Estimated by a model fitted to DFT

Crystal	Functional	Remark	Work of separation W_sep [J/m^2]
film of Fd-3m TiW(111) [bcc (111)] on P21/c Pd7Se2(001)	surrogate r2SCAN+rVV10	-	5.08
film of P-31m Ta2N(0001) on P63/mmc Re(10-10)	surrogate r2SCAN+rVV10	-	6.53
Ir(111) on Ta-ended Ta2N(0001)	surrogate r2SCAN+rVV10	this method has passed no lab check, and failed one on pairs that react	6.78
film of P6/mmm AlB2(10-11) on P42/mnm CrO2(110)	surrogate r2SCAN+rVV10	-	2.82